Estimates, from a fitted model

Columns: ML-estimated highest phonon frequency ω_max [cm^-1]; ML-estimated Debye temperature [kelvin]; ML-estimated enthalpy of formation [eV/atom]; ML-estimated fusion temperature [K]; ML-estimated total thermal conductivity [W m⁻¹ K⁻¹]
Hg$_{0.23}$Cd$_{0.77}$Se = 197 170 -0.61 1343 1.6
SrCa$_{2}$Cr$_{2}$SeO$_{12}$ = 986 390 -2.25 1288 2.7
PrGa$_{3}$B$_{4}$O$_{12}$ = 1340 560 -2.71 1495 4.1
cubic PrGa$_{3}$ (No. 221) = 212 270 -0.61 1345 27
RbPr3Br4O6 = 696 230 -2.56 1295 1.2
NiGeH$_{8}$C$_{10}$N$_{8}$ = 3550 300 0.16 557 3.1
TlH4F5 = 2012 180 -1.67 300 0.9
Bi$_{2}$Cr$_{0.05}$Mo$_{0.95}$O$_{6}$ = 922 290 -1.66 1180 1.9
trigonal LiKGeN$_{2}$ (No. 164) = 786 480 -0.50 1209 4.7
monoclinic CrAsS$_{4}$ (No. 12) = 462 270 -0.44 947 3.9
Li2Mg3GaO8 = 767 620 -2.21 1388 3.8
Pt$_{0.6}$Ir$_{0.4}$ = 199 310 0.06 2113 73
Cs2KGe17 = 272 250 -0.10 825 6.4
Cs2TeC4Cl10 = 1032 140 -0.74 420 0.64
Cs2P2WO9 = 1237 260 -2.49 1156 1.6
CrNaO$_{4}$Si = 957 680 -2.70 1833 4.1
Nb$_{0.8}$Ru$_{0.2}$I$_{2}$O = 709 150 -1.25 848 1.0
cubic Ba$_{1.5}$Pb$_{1.5}$Bi$_{1.06}$In$_{0.97}$O$_{0.05}$ (No. 221) = 151 130 -0.68 929 4.5
HfCoN2 = 700 450 -1.04 2075 15
TeBr$_{4}$O = 689 120 -0.45 340 0.9
BaSr$_{3}$RhO$_{6}$ = 594 350 -2.58 1863 1.9
K$_{1.96}$Tl$_{0.04}$PdF$_{6}$ = 588 240 -2.31 804 1.3
Tb4N4F3 (P-1) = 786 370 -2.62 1877 4.0
NiCu$_{2}$O$_{3}$ = 571 410 -0.94 1484 6.6
Cs$_{2}$CoSO$_{5}$ = 1164 230 -1.84 1048 1.4
Gd$_{0.98}$Eu$_{0.02}$H$_{3}$O$_{3}$ = 3456 390 -2.09 960 3.1
AlAs0.86P0.14 = 419 400 -0.64 1922 25
N$_{3}$TlZn = 1250 240 0.29 779 2.9
CaSe0.92Te0.08 (Fm-3m) = 209 310 -2.26 2281 5.4
SbP$_{3}$N$_{24}$ = 2399 240 0.61 373 3.4
Cs$_{5}$MgI$_{3}$Cl$_{4}$ = 240 130 -2.04 827 0.39
Si$_{0.14}$NiC$_{0.86}$N$_{2}$ = 2023 520 0.01 1338 11